crystal & space group & functional & remark & predicted band gap [eV] \\
\hline
SrLa12V2TcO24 & R-3 & ML-HSEsol & - & 1.96 \\
Ca$_{2}$TePb$_{2}$SeO$_{12}$ & P$\bar{1}$, triclinic & ML-HSE06 & - & 2.86 \\
SrCd2O3 & Pmmn & ML-HSE06 & - & 1.76 \\
Cs$_{3}$CaMg$_{5}$Al$_{3}$P$_{8}$ & I4mm, tetragonal & ML-HSE06 & - & 1.94 \\
Cs2KCu2F7 & I4/mmm & ML-HSE06 & - & 3.20 \\
AgTl$_{4}$F$_{5}$ & I4/m, tetragonal & ML-HSE06 & - & 3.00 \\
Pr$_{2}$Zn$_{2}$SbAsO$_{2}$ & P2/m, monoclinic & ML-HSE06 & 4f levels left out & 1.08 \\
PbSc$_{2}$Te$_{3}$Se & Pnma, orthorhombic & ML-HSE06 & - & 1.38 \\